Formula, Symmetry, Theory, Incompressibility [GPa]
SmPO4, I41/a, ML-r²SCAN, 160